According to ML-r2SCAN, monoclinic CaLa$_{2}$YS$_{4}$ (space group P2/m, #10) (remark: without LO-TO splitting) has a highest zone-center phonon of 290 cm⁻¹.
According to ML-r2SCAN+U, triclinic LiZnCrIn$_{2}$F$_{8}$ (space group P-1, #2) (remark: without LO-TO splitting) has a highest zone-center phonon of 533 cm⁻¹.
According to ML-r2SCAN+U, Ca₂FeMoO₆ (space group P1̄, #2) (remark: without LO-TO splitting) has a highest zone-center phonon of 772 cm⁻¹.
According to ML-r2SCAN+rVV10, rhombohedral Cr(IO$_{3}$)$_{3}$ (space group R-3, #148) (remark: without LO-TO splitting) has a highest zone-center phonon of 836 cm⁻¹.
According to ML-r2SCAN, rhombohedral BaSi$_{7}$As$_{12}$ (space group R-3, #148) (remark: without LO-TO splitting) has a highest zone-center phonon of 445 cm⁻¹.
At the ML-r2SCAN level, rhombohedral MnW$_{6}$O$_{12}$ (space group R-3, #148) (remark: without LO-TO splitting) shows a highest zone-center phonon of 807 cm⁻¹.
According to ML-r2SCAN+U, monoclinic BeIn$_{2}$SiO$_{6}$ (space group P2$_{1}$/c, #14) (remark: without LO-TO splitting) has a highest zone-center phonon of 890 cm⁻¹.
According to ML-PBE0, Sr2Hf7O16 (space group R-3) (remark: without LO-TO splitting) has a highest zone-center phonon of 789 cm⁻¹.
At the ML-r2SCAN+rVV10 level, BaGa2Te2Se2 (space group Cccm) (remark: without LO-TO splitting) shows a highest zone-center phonon of 267 cm⁻¹.
At the ML-r2SCAN level, monoclinic Ra$_{2}$La(CO$_{3}$)$_{3}$F (space group P2$_{1}$/m, #11) (remark: without LO-TO splitting) shows a highest zone-center phonon of 1532 cm⁻¹.
According to ML-r2SCAN+U, NiGeO3 (space group R-3) (remark: without LO-TO splitting) has a highest zone-center phonon of 701 cm⁻¹.
At the ML-r2SCANh level, PtGa2SiS6 (space group P-1) (remark: without LO-TO splitting) shows a highest zone-center phonon of 544 cm⁻¹.